Properties predicted by machine learning for known or invented materials (not calculations).

With ML-r²SCAN, we obtain for Tl(NO3)3 (space group Cc) a highest figure of merit for piezoelectric energy harvesting of 0.62 GPa.

Calculations on ordered Mg0.5Hg0.5O (space group No. 156) with ML-r²SCAN yield a highest figure of merit for piezoelectric energy harvesting of 11.08 GPa.